{"compound": "a-Si0.7Sr0.3N1.85/4H-SiC", "method": "ML-r2SCAN with hybrid band edges", "remark": "a learned potential made the glass; this method failed a lab check", "electron barrier [eV]": 0.75}
{"compound": "a-Ti0.9Zr0.1O1.71N0.19/AlGaAs2", "method": "ML-r2SCAN with hybrid band edges", "remark": "a learned potential made the glass; this method failed a lab check", "electron barrier [eV]": -0.22}
{"compound": "amorphous Hf0.9P0.1O2.05 on monolayer MoSe2", "method": "ML-r2SCAN with hybrid band edges", "remark": "a learned potential made the glass; this method failed a lab check", "electron barrier [eV]": 1.92}
{"compound": "a-Ge0.7Ca0.3O1.7/GaP", "method": "ML-r2SCAN with hybrid band edges", "remark": "a learned potential made the glass; this method failed a lab check", "electron barrier [eV]": 0.55}
{"compound": "amorphous AlTaO4 on monolayer WSe2", "method": "ML-r2SCAN with hybrid band edges", "remark": "a learned potential made the glass; this method failed a lab check", "electron barrier [eV]": 0.73}
{"compound": "a-BeSiO3/GaN", "method": "ML-r2SCAN with hybrid band edges", "remark": "a learned potential made the glass; this method failed a lab check", "electron barrier [eV]": 3.95}
{"compound": "a-Al0.5Ba0.5O1.07N0.12/4H-SiC", "method": "ML-r2SCAN with hybrid band edges", "remark": "a learned potential made the glass; this method failed a lab check", "electron barrier [eV]": 0.47}
{"compound": "a-Ca0.7P0.3O1.15/4H-SiC", "method": "ML-r2SCAN with hybrid band edges", "remark": "a learned potential made the glass; this method failed a lab check", "electron barrier [eV]": 0.84}
{"compound": "a-Tb0.8Ti0.2O1.6/GaN", "method": "ML-r2SCAN with hybrid band edges", "remark": "a learned potential made the glass; this method failed a lab check; 4f levels left out", "electron barrier [eV]": 1.42}
{"compound": "a-Hf0.9Al0.1O1.95/MoS2 monolayer", "method": "ML-r2SCAN with hybrid band edges", "remark": "a learned potential made the glass; this method failed a lab check", "electron barrier [eV]": 2.35}
{"compound": "amorphous Ta0.8Nb0.2O2.5 on 4H-SiC", "method": "ML-r2SCAN with hybrid band edges", "remark": "a learned potential made the glass; this method failed a lab check", "electron barrier [eV]": 0.15}
{"compound": "amorphous Al0.5Mn0.5O1.5N0.17 on Si", "method": "ML-r2SCAN with hybrid band edges", "remark": "a learned potential made the glass; this method failed a lab check", "electron barrier [eV]": 0.61}
{"compound": "amorphous Zr0.9Si0.1O2 on monolayer WS2", "method": "ML-r2SCAN with hybrid band edges", "remark": "a learned potential made the glass; this method failed a lab check", "electron barrier [eV]": 1.46}
{"compound": "a-Si0.8Ti0.2O1.22N0.52/4H-SiC", "method": "ML-r2SCAN with hybrid band edges", "remark": "a learned potential made the glass; this method failed a lab check", "electron barrier [eV]": 1.10}
{"compound": "a-B0.6P0.4O1.9/GaN", "method": "ML-r2SCAN with hybrid band edges", "remark": "a learned potential made the glass; this method failed a lab check", "electron barrier [eV]": 4.82}
{"compound": "amorphous Si0.9Sc0.1O1.95 on InGaAs2", "method": "ML-r2SCAN with hybrid band edges", "remark": "a learned potential made the glass; this method failed a lab check", "electron barrier [eV]": 4.66}
{"compound": "amorphous CaTiO3 on 4H-SiC", "method": "ML-r2SCAN with hybrid band edges", "remark": "a learned potential made the glass; this method failed a lab check", "electron barrier [eV]": -0.19}
{"compound": "amorphous B2Si2O7 on GaN", "method": "ML-r2SCAN with hybrid band edges", "remark": "a learned potential made the glass; this method failed a lab check", "electron barrier [eV]": 4.48}
{"compound": "a-Y0.7Sm0.3O1.41Al0.16/GaN", "method": "ML-r2SCAN with hybrid band edges", "remark": "a learned potential made the glass; this method failed a lab check; 4f levels left out", "electron barrier [eV]": 1.37}
{"compound": "a-Nb0.9Al0.1N1.3/4H-SiC", "method": "ML-r2SCAN with hybrid band edges", "remark": "a learned potential made the glass; this method failed a lab check", "electron barrier [eV]": -0.71}
{"compound": "a-Al0.6Sc0.4O1.5/4H-SiC", "method": "ML-r2SCAN with hybrid band edges", "remark": "a learned potential made the glass; this method failed a lab check", "electron barrier [eV]": 1.08}
{"compound": "a-Nb0.6Zr0.4O2.3/GaN", "method": "ML-r2SCAN with hybrid band edges", "remark": "a learned potential made the glass; this method failed a lab check", "electron barrier [eV]": 0.90}
{"compound": "a-GaScO3/GaAs", "method": "ML-r2SCAN with hybrid band edges", "remark": "a learned potential made the glass; this method failed a lab check", "electron barrier [eV]": 1.14}
{"compound": "a-La0.6Nb0.4O1.9/GaN", "method": "ML-r2SCAN with hybrid band edges", "remark": "a learned potential made the glass; this method failed a lab check", "electron barrier [eV]": 1.49}
{"compound": "a-Ta0.6Y0.4O2.1/GaN", "method": "ML-r2SCAN with hybrid band edges", "remark": "a learned potential made the glass; this method failed a lab check", "electron barrier [eV]": 1.54}
{"compound": "a-Al0.9Be0.1O1.45/4H-SiC", "method": "ML-r2SCAN with hybrid band edges", "remark": "a learned potential made the glass; this method failed a lab check", "electron barrier [eV]": 1.02}
{"compound": "a-Al0.8Lu0.2O1.29N0.14/GaN", "method": "ML-r2SCAN with hybrid band edges", "remark": "a learned potential made the glass; this method failed a lab check", "electron barrier [eV]": 2.11}
{"compound": "a-Ti0.6Si0.4O2/Si", "method": "ML-r2SCAN with hybrid band edges", "remark": "a learned potential made the glass; this method failed a lab check", "electron barrier [eV]": 0.71}
{"compound": "a-Ta0.7Ca0.3O2.05/WSe2 monolayer", "method": "ML-r2SCAN with hybrid band edges", "remark": "a learned potential made the glass; this method failed a lab check", "electron barrier [eV]": 1.07}
{"compound": "a-Zr0.7Ti0.3O2/InGaAs2", "method": "ML-r2SCAN with hybrid band edges", "remark": "a learned potential made the glass; this method failed a lab check", "electron barrier [eV]": 1.95}
{"compound": "a-Al0.5Hf0.5O1.07N0.46/GaN", "method": "ML-r2SCAN with hybrid band edges", "remark": "a learned potential made the glass; this method failed a lab check", "electron barrier [eV]": 1.51}
{"compound": "a-Sc0.6Si0.4O1.03N0.44/Ge", "method": "ML-r2SCAN with hybrid band edges", "remark": "a learned potential made the glass; this method failed a lab check", "electron barrier [eV]": 2.65}